Estimated by a model fitted to DFT

rhombohedral LaCuO₃(112̄0)/orthorhombic V₆Si₅(011)
functional: surrogate r2SCAN+rVV10
ideal work of separation: 3.64 J/m2

tetragonal CuAl₂(110)/trigonal PtSe₂(0001)
functional: surrogate r2SCAN+rVV10
ideal work of separation: 0.83 J/m2

cubic LaSe(100)/TaN(101̄1) [P6̄m2]
functional: surrogate r2SCAN+rVV10
ideal work of separation: 1.94 J/m2

monoclinic SrBi₂O₄(100)/cubic Ca₃BiN(110)
functional: surrogate r2SCAN+rVV10
ideal work of separation: 0.58 J/m2